Rough figures, taken from calculations and perturbed at random.

The approximate HSE06 hybrid DFT number for the metastable (0/+) charge transition level below the CBM of the F_O–F_O complex in monoclinic ordered Hf₀.₅Zr₀.₅O₂ (Pc, an ordered alloy) is 1.0 eV.
The approximate r2SCAN+rVV10 with HSE06 band edges functional places the valence-band edge of PtTe₂ above that of WS₂ for 1L-WS₂/1L-PtTe₂ (remark: this method failed a lab check: barrier for holes) at 1.31 eV.
When Al on Ga's site next to Mg on Ga's site in β-Ga2O3 (C2/m) is treated with approximate HSE06 hybrid DFT, the binding energy E_b for neutral defects (energy released on pairing) is -0.2 eV.
Going by approximate dielectric-dependent hybrid + spin-orbit coupling, the conduction-band edge of PbHfO₃ above that of Ba₀.₅Pb₀.₅ZrO₃ for the junction between Ba₀.₅Pb₀.₅ZrO₃ and PbHfO₃ on a (001) Ba₀.₅Pb₀.₅ZrO₃ substrate (remark: this method failed a lab check: barrier for electrons) should be -1.03 eV.
At the approximate r2SCAN meta-GGA level, the 3D migration barrier for Ca migration by the interstitial mechanism in Al2O3 (R-3c, corundum, charge +2) is 3.23 eV.
The approximate r2SCAN+rVV10 with HSE06 band edges data give the electron injection barrier for 1L α-In₂Se₃ (octahedral In down) supported on Mo (110) (remark: the sheet didn't stay whole; this method failed a lab check: a barrier's change between two contacts, against spectra) as about 0.0 eV.
We consider the Si_Ga–V_O complex in beta-Ga₂O₃, for which the approximate HSE06 hybrid DFT binding energy E_b for neutral defects (energy released on pairing) is about -1.1 eV.
We report the approximate HSE06 hybrid DFT binding energy E_b for neutral defects (energy released on pairing) for the As_N–C_N complex in alpha-GaN as 0.44 eV.
In the approximate r2SCAN meta-GGA description of the junction between the InAs layer and the underlying (001)-oriented GaSb, the conduction-band edge of InAs above that of GaSb is -0.8 eV.
The table lists the approximate r2SCAN meta-GGA E_m in the (0 0 1) plane for migration of the Cl_O–V_O pair in rhombohedral LiTaO₃ (R3c, 3+ charge state) (remark: The guest and the vacancy have formal charges of one sign, so they may repel, and be kept together only by the definition) as 1.3 eV.
For Si in place of Ga or In at the interface of In0.5Ga0.5P on GaAs(001) (1.56×10¹⁴ per cm²), the approximate HSE06 hybrid DFT E_seg (relative to bulk GaAs) is -0.13 eV.
The approximate r2SCAN meta-GGA number for the ΔE_seg (deepest site) of bromine in titanium at 750 K is about -1.0 eV.
Modelling Pb in place of Ge or Si at the interface of Si0.5Ge0.5 on Ge(001) (1.55×10¹⁴ per cm²) (remark: the alloy is an ordered stand-in) with approximate HSE06 hybrid DFT, one finds that the impurity energy at the interface relative to the Ge interior is about -0.09 eV.
